RuPS₄ (P-1) by ML-r2SCAN+rVV10 → 11 component of the elastic stiffness tensor in Voigt notation 99 GPa
BaLa₂In₂ (P4/mbm) by ML-r²SCAN → volume 35.9 Å³ per atom
CsGeP (P63mc) by ML-r2SCAN+rVV10 → E_form (SOC) -0.39 eV atom⁻¹
Sr₂Cu (C2/m) by ML-r²SCAN → imaginary part of the interband dielectric function at 0.5 eV 62